Estimated by a model fitted to DFT

When I4/mcm Ta2Si(112) on P63/mmc Re(0001) is calculated with ML-predicted r2SCAN+rVV10, the work per unit area to separate the interface into two free surfaces is 4.83 J/m^2.
When a film of HfW2(111) (Fd-3m) on BiOBr(001) (P4/nmm) is calculated with ML-predicted r2SCAN+rVV10 (remark: this method failed a lab check: work of separation), the work per unit area to separate the interface into two free surfaces is 0.94 J/m^2.
We ran ML-predicted r2SCAN+rVV10 on P63/mmc Ta2GaC(0001) on Cmcm SrSn(001) and found that its work per unit area to separate the interface into two free surfaces is 2.13 J/m^2.
When Fe(110) bonded to LaPO4(010) (monazite type) is calculated with ML-predicted r2SCAN+rVV10 (remark: this method failed a lab check: a work of adhesion's change between two substrates), the reversible work per unit area to separate the interface into two free surfaces is 0.78 J/m^2.